According to ML-r²SCAN+rVV10, P63mc GaN(11-20)/I41/a HfGeO4(001), fit 2 (remark: this method failed a lab check) has a separation work of 2.04 J m-2.
According to ML-r²SCAN+rVV10, W(110)/N-terminated ε-TaN-structured TaN(11−21) (remark: this method failed a lab check) has an ideal work of separation (W_sep) of 4.01 J m-2.
According to ML-DFT-HSE06, PtAg4TiS2F8 (space group Cmc21) has a predicted Eg of 2.25 eV.
At the ML-DFT-r2SCAN level, Ho2Te3 (space group C2/m) shows a bulk modulus B of 32.0 GPa.